# Surrogate-model predictions for materials that may not exist (not first-principles results)

Calculations on Hg₂As₂O₇ (C2/m, monoclinic) with ML-DFT (r2SCAN) yield a K/μ of 3.52.

With ML-DFT (r2SCAN), we obtain for PuZrTeO6 (P-31c) an electron-polaron mass m_pol of 6.8 m₀.

With ML-DFT (r2SCAN), we obtain for Zn₄CsAs₃ (P4/mmm, tetragonal) an electronic part of the polarisability (α_el) of 32.2 Å³ per formula unit.

Calculations on CdSrMnO4 (I4mm) with ML-r2SCAN+U and HSE06 yield a frequency of the most intense IR-active phonon of 337 cm-1.